Machine-learning estimates, not calculations

h-BN [P63/mmc], F on N's site next to Li on B's site by surrogate HSE06 → pair binding energy (> 0 is attractive) for (F(N)-Li(B))^{2-} from F(N)^{0} + Li(B)^{2-} 2.83 eV
ferroelectric orthorhombic HfO2, Mo(Hf)–V(O) complex by estimated HSE06 → pair binding energy (> 0 is attractive) for (Mo(Hf)-V(O))^{+} from Mo(Hf)^{0} + V(O)^{+} 0.61 eV